Machine-learning estimates, not calculations

At the surrogate HSE06 level, the F_N-O_N complex in bulk hexagonal BN shows a binding energy of the pair in charge state -1 of 2.39 eV.
According to estimated HSE06, Br occupying one O site adjacent to the Mg_Hf substitutional defect in monoclinic HfO2 has a binding energy associated with Br_O(+1) + Mg_Hf(0) → Br_O–Mg_Hf(+1) of 1.97 eV.
At the ML-HSE06 level, the nearest-neighbour pair of the S-on-F substitution and Ga at a site normally held by Ca in CaF2 [Fm-3m] shows a binding energy for all-neutral constituents of 5.17 eV.
According to surrogate HSE06, Sc on Ce's site next to interstitial O in fluorite CeO2 has a binding energy of the pair in charge state -3 of 0.34 eV.
According to ML-HSE06, a Li_i interstitial beside a Li_i interstitial in 4H-SiC [P63mc] has a binding energy (Fermi level at the conduction band's bottom) of 1.36 eV.
According to surrogate HSE06, Al on Zn's site next to Be on Zn's site in zinc-blende ZnS [F-43m] has a binding energy (Fermi level at the conduction band's bottom) of 0.06 eV.
At the ML-estimated HSE06 level, the P_La-P_O pair in hexagonal La2O3 shows a binding energy of the +7 complex of 0.8 eV.
According to ML-predicted HSE06, a Fe interstitial paired with an extra, interstitial Li atom in germanium has a reaction energy gain for Fe_i(+1) + Li_i(+1) → Fe_i–Li_i(+2) of -0.11 eV.
At the ML-HSE06 level, one Ca atom in place of a host Ga atom in the first coordination shell of Co at an interstitial site in wurtzite GaN shows a binding energy in the neutral charge state of 3.51 eV.
At the ML-predicted HSE06 level, Mn on Si's site next to interstitial N in HfSiO4 [I41/amd] shows a binding energy, neutral complex from neutral partners of 1.43 eV.
At the ML-estimated HSE06 level, the B_Si-La_Si complex in beta-Si3N4 shows a binding energy (positive if they attract) (B_Si(-1) + La_Si(0) → B_Si–La_Si(-1)) of 1.11 eV.
At the estimated HSE06 level, C on Al's site next to Si on N's site in wurtzite AlN shows a binding energy when E_F lies at the valence band's top of 2.12 eV.